ML estimates for known or invented materials (not first-principles results).

ML-r²SCAN+U predicts that a (101̄0)-oriented surface of TbFeO₃ (R3̄c) has a γ_surf of 1.44 J m-2.